# Neural-network predictions for real and hypothetical materials

ML-r²SCAN+rVV10 predicts that amorphous W oxide (remark: a learned potential made the glass) has a density ρ of 5.36 g/cm³.
ML-r2SCAN gives intermetallic Sc₈MgCa₂ (C2/m) an E_f of 0.10 eV/atom.
ML-r²SCAN with HSE06 band edges predicts that AuPb3 on InGaAs2(001) (remark: this method failed a lab check) has an n-type SBH of 0.09 eV.
ML-r2SCAN gives Mg3Ru5As4 (Pmm2) a shear elastic modulus of 72 GPa.
ML-HSE06 with spin–orbit coupling predicts that In₀.₈₇₅Al₀.₁₂₅As₀.₁₂₅P₀.₈₇₅/Ge, coherently strained to (001)-oriented Ge (remark: this method failed a lab check) has a valence band offset (In₀.₈₇₅Al₀.₁₂₅As₀.₁₂₅P₀.₈₇₅ relative to Ge) of -0.81 eV.
ML-RPBE predicts that the (011) surface of MnRu5Ga6 (Immm) has a DFT (RPBE) adsorption energy for N* of -0.07 eV.
ML-HSE06 with spin–orbit coupling gives GaP0.3125Sb0.6875/GaAs0.25P0.75 on Si0.9375Ge0.0625(001) (remark: this method failed a lab check) a valence band offset (GaP₀.₃₁₂₅Sb₀.₆₈₇₅ relative to GaAs₀.₂₅P₀.₇₅) of 1.22 eV.
ML-HSE06 with spin–orbit coupling gives ZnSe/GaP, coherently strained to (001)-oriented Zn₀.₃₇₅Cd₀.₆₂₅S (remark: this method failed a lab check) a conduction band offset (GaP relative to ZnSe) of -0.03 eV.
ML-r2SCAN gives neodymium nickel oxide (Nd₃Ni₄O₁₂) (R3̄c) (remark: 4f levels left out) an estimated E_gap of 0.00 eV.
ML-r2SCAN predicts that the (001) facet of potassium hafnium tin oxide (K₂Hf₃Sn₂O₁₁) (C2/c) has an O adsorption energy (r2SCAN) of 3.43 eV.
ML-r2SCAN predicts that Al₃NiSiN₅ (P2₁) has a high-frequency relative permittivity of 5.42.
ML-r2SCAN predicts that scandium rhenium boride (Sc₃ReB₂) (P4mm) has a bulk modulus B0 of 113 GPa.